Estimated by a model fitted to DFT

P63/mmc Re(0001) on Im-3m W(111); estimated r2SCAN+rVV10; work of separation: 5.14 J/m²